amorphous Ge–Sb–Te–Se (48 at.% Ge, 6 at.% Sb, 5 at.% Te and 41 at.% Se) by ML-DFT (r2SCAN) (remark: a learned potential made the glass) -> static dielectric constant 23.2
amorphous Hf-La-Sr-O-N (cation ratio Hf:La:Sr = 51:38:11, N/(N+O) = 0.3) by ML-DFT (r2SCAN) (remark: a learned potential made the glass) -> static dielectric constant 22.1